Machine-learning estimates, not calculations

| compound | symmetry | case | theory | remark | result |
|---|---|---|---|---|---|
| wurtzite GaN | - | $\mathrm{Ti_{Ga}}$-$\mathrm{In_{Ga}}$ associate | ML-estimated HSE06 hybrid DFT | shallow levels aren't counted | transition level above valence band (+1/0) 2.88 eV |
| hexagonal La2O3 | P-3m1 | S on O's site next to Te on O's site | surrogate HSE06 hybrid DFT | shallow levels aren't counted | transition level above valence band (+6/+4) 1.25 eV |
| CaF2 | Fm-3m | Na on Ca's site next to interstitial Co | ML-estimated HSE06 hybrid DFT | shallow levels aren't counted | transition level above valence band (-1/-2) 8.84 eV |
| baddeleyite (ZrO$_2$) | - | $\mathrm{W_{Zr}}$-$\mathrm{Sb_{Zr}}$ associate | ML-predicted HSE06 hybrid DFT | shallow levels aren't counted | transition level above valence band (+2/+1) 3.34 eV |
| monoclinic HfO$_2$ | - | $\mathrm{Te_{O}}$-$\mathrm{Ca_{Hf}}$ associate | ML-HSE06 hybrid DFT | shallow levels aren't counted | transition level above valence band (+6/+4) 0.49 eV |
| tungstenite (WS$_2$) | P6$_3$/mmc | $\mathrm{O_{i}}$-$\mathrm{Li_{i}}$ associate | ML-predicted HSE06 hybrid DFT | shallow levels aren't counted | transition level above valence band (+1/-1) 0.71 eV |
| quartz-type GeO$_2$ | - | $\mathrm{Cu_{i}}$-$\mathrm{As_{O}}$ associate | estimated HSE06 hybrid DFT | shallow levels aren't counted | transition level above valence band (+2/+1) 1.58 eV |
| wurtzite AlN | - | $\mathrm{W_{Al}}$-$\mathrm{Ta_{Al}}$ associate | ML-estimated HSE06 hybrid DFT | shallow levels aren't counted | transition level above valence band (-1/-2) 5.43 eV |
| 4H-SiC | - | $\mathrm{Sb_{Si}}$-$\mathrm{Mg_{C}}$ associate | estimated HSE06 hybrid DFT | shallow levels aren't counted | transition level above valence band (+2/+1) 0.5 eV |
| ordered Hf$_{0.5}$Zr$_{0.5}$O$_2$ | Pc | $\mathrm{V_{Zr}}$-$\mathrm{Sc_{Hf}}$ associate, chemically ordered alloy | ML-HSE06 hybrid DFT | shallow levels aren't counted | transition level above valence band (-2/-3) 1.92 eV |
| bixbyite In$_2$O$_3$ | Ia$\bar{3}$ | $\mathrm{W_{In}}$-$\mathrm{I_{O}}$ associate | estimated HSE06 hybrid DFT | shallow levels aren't counted | transition level above valence band (+3/+2) 2.25 eV |
| cubic diamond (C) | - | $\mathrm{Li_{i}}$-$\mathrm{V_{C}}$ associate | ML-predicted HSE06 hybrid DFT | shallow levels aren't counted | transition level above valence band (0/-1) 2.59 eV |
| α-Al$_2$O$_3$ | R$\bar{3}$c | $\mathrm{Sn_{Al}}$-$\mathrm{C_{O}}$ associate | surrogate HSE06 hybrid DFT | shallow levels aren't counted | transition level above valence band (+1/0) 2.84 eV |
| MgO | Fm-3m | Hf on Mg's site next to Hf on Mg's site | ML-HSE06 hybrid DFT | shallow levels aren't counted | transition level above valence band (+4/+3) 4.29 eV |
| diamond cubic Si | Fd-3m | Ag on Si's site next to interstitial F | ML-estimated HSE06 hybrid DFT | shallow levels aren't counted | transition level above valence band (+1/0) 0.44 eV |
| tetragonal SrTiO$_3$ | I4/mcm | $\mathrm{Sc_{Sr}}$-$\mathrm{C_{O}}$ associate | surrogate HSE06 hybrid DFT | shallow levels aren't counted | transition level above valence band (+1/-1) 2.75 eV |
| zinc-blende GaAs | F$\bar{4}$3m | $\mathrm{Re_{Ga}}$-$\mathrm{Cu_{Ga}}$ associate | ML-predicted HSE06 hybrid DFT | shallow levels aren't counted | transition level above valence band (0/-1) 0.72 eV |
| rutile SnO$_2$ | - | $\mathrm{C_{Sn}}$-$\mathrm{C_{O}}$ associate | ML-estimated HSE06 hybrid DFT | shallow levels aren't counted | transition level above valence band (+4/+2) 1.73 eV |
| C-type Y$_2$O$_3$ | - | $\mathrm{Sc_{Y}}$-$\mathrm{Cd_{Y}}$ associate | ML-estimated HSE06 hybrid DFT | shallow levels aren't counted | transition level above valence band (-1/-3) 5.45 eV |
| c-BN | - | $\mathrm{Cl_{i}}$-$\mathrm{O_{N}}$ associate | ML-predicted HSE06 hybrid DFT | shallow levels aren't counted | transition level above valence band (+2/+1) 2.03 eV |
| indium gallium zinc oxide (InGaZnO$_4$) | P2/m | $\mathrm{Zn_{Ga}}$-$\mathrm{N_{O}}$ associate, chemically ordered alloy | ML-estimated HSE06 hybrid DFT | shallow levels aren't counted | transition level above valence band (+4/+3) 0.8 eV |
| bromellite (BeO) | - | F substituting for O neighboring Ag substituting for Be | surrogate HSE06 hybrid DFT | shallow levels aren't counted | transition level above valence band (+1/0) 1.71 eV |
| 2H-MoS$_2$ | - | $\mathrm{Cl_{i}}$-$\mathrm{Ti_{Mo}}$ associate | ML-estimated HSE06 hybrid DFT | shallow levels aren't counted | transition level above valence band (0/-1) 0.23 eV |
| alpha-quartz SiO2 | P3221 | Y on Si's site next to interstitial Na | ML-estimated HSE06 hybrid DFT | shallow levels aren't counted | transition level above valence band (+1/0) 1.23 eV |
| β-Ga$_2$O$_3$ | C2/m | $\mathrm{Mn_{i}}$-$\mathrm{Al_{Ga}}$ associate | surrogate HSE06 hybrid DFT | shallow levels aren't counted | transition level above valence band (+1/0) 3.58 eV |
| Si2N2O | Cmc21 | B on Si's site next to Cl on O's site | surrogate HSE06 hybrid DFT | shallow levels aren't counted | transition level above valence band (0/-2) 5.7 eV |
| ZB InP | - | $\mathrm{V_{P}}$-$\mathrm{Sb_{In}}$ associate | ML-HSE06 hybrid DFT | shallow levels aren't counted | transition level above valence band (0/-1) 1.32 eV |